Estimated by a model fitted to DFT

[estimated r2SCAN+rVV10] film of orthorhombic Pt2Ge3 (001) on hexagonal ScB2 (11-20): work per unit area to separate the interface into two free surfaces = 3.64 J/m^2
[estimated r2SCAN+rVV10] film of tetragonal CuAu (110) on orthorhombic Sb2Se3 (101) (remark: this method failed a lab check: work of separation): work per unit area to separate the interface into two free surfaces = 0.97 J/m^2
[estimated r2SCAN+rVV10] film of tetragonal TiH2 (101) on tetragonal NbP (101): work per unit area to separate the interface into two free surfaces = 2.54 J/m^2
[estimated r2SCAN+rVV10] Ti2N (101) (anti-rutile type)/Al (111) interface (remark: this method has passed no lab check, and failed one on pairs that react): reversible work per unit area to separate the interface into two free surfaces = 2.67 J/m^2
[estimated r2SCAN+rVV10] P63/mmc LiNbO2(0001) on R-3m BaTiF6(01-12): work per unit area to separate the interface into two free surfaces = 0.71 J/m^2
[estimated r2SCAN+rVV10] film of orthorhombic PdP2O6 (010) on tetragonal BaHfN2 (001): work per unit area to separate the interface into two free surfaces = 1.16 J/m^2
[estimated r2SCAN+rVV10] MoSi2 (101) (molybdenum disilicide type)/Zr (0001) interface (remark: this method has passed no lab check, and failed one on pairs that react): reversible work per unit area to separate the interface into two free surfaces = 4.16 J/m^2
[estimated r2SCAN+rVV10] P63/mmc Ho(0001) on P63/mcm Y5Ge3(10-10): work per unit area to separate the interface into two free surfaces = 2.49 J/m^2